Estimates for ideal, clean interfaces

Q: What does surrogate r2SCAN+rVV10 give for orthorhombic Nb3B4(101) deposited on cubic Ge(111) (remark: this method failed a lab check: work of separation)?
A: The work of separation is 2.9 J/m².

Q: What does surrogate r2SCAN+rVV10 give for fcc Ac(100) deposited on cubic SrTiO3(100) (remark: this method failed a lab check: work of separation)?
A: The work of separation is 2.7 J/m².

Q: What does surrogate r2SCAN+rVV10 give for hexagonal VB2(10-12) deposited on rhombohedral LiPb(11-20)?
A: The work of separation is 2.3 J/m².

Task: estimate the surrogate r2SCAN+rVV10 result for fluorite-type PtIn2(111) deposited on orthorhombic ZrPtGe(100).
Answer: work of separation 2.6 J/m²

Task: estimate the surrogate r2SCAN+rVV10 result for the TiO2-terminated cubic perovskite-structured BaTiO3(001)–Fe(110) interface (remark: this method failed a lab check: a work of adhesion's change between two substrates).
Answer: work of separation 2.1 J/m²

Q: What does surrogate r2SCAN+rVV10 give for cubic LuPd(100) deposited on rhombohedral LaAlO3(01-12) (remark: this method failed a lab check: work of separation)?
A: The work of separation is 1.7 J/m².

Task: estimate the surrogate r2SCAN+rVV10 result for cubic MgS(100) deposited on tetragonal Cu2ZnGeS4(001).
Answer: work of separation 0.8 J/m²

Q: What does surrogate r2SCAN+rVV10 give for Fm-3m Pt(110) on Pa-3 RuS2(100) (remark: this method failed a lab check: work of separation)?
A: The work of separation is 2.5 J/m².